According to ML-r2SCAN+U and HSE06, LuPO3 (space group Pnma, No. 62) has an ionic contribution to the dielectric constant of 8.2.